AlY2Ge3 (space group Cmmm, #65) by ML-r2SCAN → r.m.s. Fermi speed 6.63 ×10⁵ m/s